Machine-learning estimates, not calculations

formula; symmetry; system; functional; remark; result
wurtzite AlN; -; Cd at an Al site beside a C atom occupying a N site; surrogate HSE06; shallow levels aren't counted; ε(+3/+2) − E_V 0.84 eV
baddeleyite-type HfO2; -; complex of substitutional Li on the Hf sublattice and a Ti atom occupying a Hf site; ML-HSE06; -; Fermi-level-dependent binding energy at mid-gap 0.41 eV
α-Al2O3; R-3c; P_O-V_Al pair; estimated HSE06; -; energy released by the reaction P_O(+2) + v_Al(-3) → P_O–v_Al(-1) 4.06 eV
zinc-blende SiGe; -; nearest-neighbour pair of Fe on the Si sublattice and Au occupying one Si site, an ordered alloy; ML-predicted HSE06; -; fixed-charge binding energy for Au_Si(0) + Fe_Si(0) → Au_Si–Fe_Si(0) 0.27 eV
Si; -; Ti_Si + V_Si complex in the 0 charge state, diamond-cubic; ML-predicted HSE06; -; migration barrier 1.79 eV
quartz-type GeO2; -; complex of an In atom occupying a Ge site and Li at a Ge site; ML-estimated HSE06; shallow levels aren't counted; -3/-4 level, VBM-referenced 4.48 eV
BAs; F-43m; 0 state of Be(B) diffusing via V(B), zinc-blende; ML-HSE06; -; hopping barrier for long-range diffusion 3.66 eV
wurtzite ZnO; P63mc; nearest-neighbor pair of a Zn atom at an interstitial site and Sn at a Zn site; ML-predicted HSE06; -; fixed-charge binding energy (q = +2) 0.05 eV
bulk hexagonal BN; -; complex of substitutional S on the N sublattice and interstitial Na; surrogate HSE06; -; binding energy for S_N(+1) + Na_i(+1) → S_N–Na_i(+2) -1.17 eV
Hf0.5Zr0.5O2 in hafnia's polar orthorhombic form, with Hf and Zr in alternate (001) planes; -; 1NN complex of B on the Hf sublattice with a single La atom replacing Hf; estimated HSE06; -; binding energy in the neutral charge state 1.6 eV
cuprite Cu2O; -; interstitial Cu atom immediately neighbouring one Ta atom in place of a host Cu atom; ML-estimated HSE06; -; binding energy for Ta_Cu(+2) + Cu_i(+1) → Ta_Cu–Cu_i(+3) -0.72 eV
wurtzite GaN; P63mc; Cu interstitial paired with Sc on the Ga sublattice at nearest-neighbour distance; ML-predicted HSE06; -; binding energy of the complex formed via Sc_Ga(0) + Cu_i(+2) → Sc_Ga–Cu_i(+2) 0.28 eV
bulk 2H-WS2; -; C_S-Lu_W complex; ML-HSE06; shallow levels aren't counted; transition level for 0/-1 relative to the VBM 0.29 eV
bixbyite In2O3; -; complex of molybdenum substituting for indium and a W_In substitution; ML-predicted HSE06; -; E_B (neutral) -0.29 eV
crystalline InGaZnO4, with Ga and Zn ordered in rows; -; nearest-neighbour configuration of interstitial Co and substitutional La on the Ga site; ML-predicted HSE06; -; binding energy (positive if they attract) (between neutral defects) 0.13 eV
4H-SiC; P63mc; vacancy of Si next to interstitial Cl; surrogate HSE06; shallow levels aren't counted; ε(0/-1) referenced to the valence band edge 1.87 eV